Machine-learning estimates, not calculations

compound & method & remark & ideal work of separation (W$_{sep}$) [J/m²] \\
\hline
film of 1T'-MoTe$_{2}$(001) on orthorhombic PdP$_{2}$O$_{6}$(010) & estimated r2SCAN+rVV10 & this method failed a lab check: work of separation & 0.25 \\